Crystal	Space group	Case	Theory	Ionisation energy [eV]
Na₂BaMgP₂O₈(0001) slab	P-3	from the bulk band edges	ML-r²SCAN	5.7